Estimated by a model fitted to DFT

When hexagonal K3P (10-10) with a monoclinic MoO2 (010) overlayer is calculated with estimated r2SCAN+rVV10 (remark: this method failed a lab check: work of separation), the work of separation is 0.97 J/m².

When CsCl-type TiTc (110) with an orthorhombic MoP2 (021) overlayer is calculated with estimated r2SCAN+rVV10, the work of separation is 3.78 J/m².

When half-Heusler TmNiSb (110) with a cubic Ca (110) overlayer is calculated with estimated r2SCAN+rVV10 (remark: this method failed a lab check: work of separation), the work of separation is 1.72 J/m².

When I4/mcm Ta5Si3(110) on I4/mcm Mo5Ge3(110) is calculated with estimated r2SCAN+rVV10, the work of separation is 5.49 J/m².

When cubic ZnTe (100) with a hexagonal Ti2AlC (0001) overlayer is calculated with estimated r2SCAN+rVV10 (remark: this method failed a lab check: work of separation), the work of separation is 2.47 J/m².

When Im-3m Li(110) on P63/mmc CuScO2(10-10) is calculated with estimated r2SCAN+rVV10 (remark: this method failed a lab check: work of separation), the work of separation is 1.18 J/m².

When B3 AlSb (110) with a pyrite-type PdAs2 (100) overlayer is calculated with estimated r2SCAN+rVV10 (remark: this method failed a lab check: work of separation), the work of separation is 1.08 J/m².

We ran estimated r2SCAN+rVV10 on Sb (0001) in contact with rock salt-type MgO (110) (remark: this method failed a lab check: a work of adhesion's change between two substrates) and found that its work of separation is 0.54 J/m².

We ran estimated r2SCAN+rVV10 on rhombohedral BaGeF6 (10-10) with a hexagonal MgTe (10-10) overlayer and found that its work of separation is 0.37 J/m².

When orthorhombic PbBr2 (101) with a monoclinic MgV2O6 (001) overlayer is calculated with estimated r2SCAN+rVV10, the work of separation is 0.25 J/m².

When Cmcm BaPd(111) on Pm-3m TbMg(100) is calculated with estimated r2SCAN+rVV10, the work of separation is 1.69 J/m².

When tetragonal TiAl3 (101) with a tetragonal MoO2 (101) overlayer is calculated with estimated r2SCAN+rVV10, the work of separation is 3.41 J/m².

We ran estimated r2SCAN+rVV10 on cubic TaIr3 (111) with a cubic CoSi2 (110) overlayer and found that its work of separation is 4.64 J/m².

When cubic pyrochlore Ca2Nb2O7 (110) with a WC-type ZrTe (10-11) overlayer is calculated with estimated r2SCAN+rVV10 (remark: this method failed a lab check: work of separation), the work of separation is 1.28 J/m².

When fcc Cu (100) with a hexagonal LiPd (0001) overlayer is calculated with estimated r2SCAN+rVV10, the work of separation is 3.08 J/m².

When scheelite HfGeO4 (001) with an orthorhombic BaCl2 (100) overlayer is calculated with estimated r2SCAN+rVV10, the work of separation is 0.59 J/m².